Approximate values from a learned model for possibly hypothetical materials (not calculations):

ML-r2SCAN+U gives CoHPO3 in R-3 (at 300 K) a lattice thermal diffusivity of 1.98 mm²/s.
ML-r²SCAN gives Mg30CoMnO32 in P4/mmm, #123 (at 300 K) a lattice thermal diffusivity of 9.6 mm²/s.